Estimated by a model fitted to DFT

When Si_i in charge state +2 in HfO2 (P21/c) (monoclinic) is calculated with ML-estimated HSE06, the migration barrier is 2.74 eV.